Estimated by a model fitted to DFT

* Au (110) (Fm-3m) on top of RuAl2 (001) (Fddd): ML-estimated r²SCAN+rVV10 (remark: this method failed a lab check: work of separation) work of separation 2.79 J/m^2
* Ni3Se2 (10-11) (R32) on top of Nb (110) (Im-3m): ML-estimated r²SCAN+rVV10 work of separation 3.09 J/m^2